Values estimated by a neural network for possibly hypothetical materials (not first-principles results)

ML-HSE06 run on Sr2CdLa2Zr3O12 (P1, triclinic) finished: estimated electronic band gap = 5.22 eV
ML-r²SCAN run on N (nitrogen) (Immm, orthorhombic) finished: clamped-ion permittivity ε_∞ computed with the r2SCAN functional = 2.09
ML-r²SCAN run on CaFe2O4-type strontium yttrium oxide, paired Sr-on-Y and Y-on-Sr antisites, charge: 0 finished: total energy change on exchanging the positions of two nearby atoms = 1.39 eV
ML-r²SCAN run on (-113) Mg3Be4HgS8 surface (P-1, triclinic) finished: valence band maximum below the vacuum level = 6.47 eV
ML-r2SCAN+rVV10 run on amorphous Si54Hf34B12 oxynitride with 47% N (remark: a learned potential made the glass) finished: formation energy = -2.20 eV atom⁻¹
ML-r²SCAN run on CaHfGe2O7 (C2), (13-3) surface, from the bulk band edges finished: valence band maximum below the vacuum level = 8.09 eV
ML-HSE06 run on Li8Mg48Sc7GaO64 (I4/mmm, tetragonal) finished: estimated electronic band gap = 6.12 eV
ML-r2SCAN+U run on PbSnO4 (I-4, tetragonal) finished: electron effective mass = 0.44 m_0
ML-r²SCAN run on CuC2 (Pna21, orthorhombic) finished: electron effective mass = 0.68 m_0
ML-r²SCAN run on Fe6C (C2/m, monoclinic) finished: shear modulus = 76 GPa
ML-r²SCAN run on CaV3O7 (Pnma, orthorhombic) finished: total (electronic + ionic) dielectric constant = 8.0
ML-r²SCAN run on Nb2AlIrRh2 (P4, tetragonal) finished: estimated electronic band gap = 0.00 eV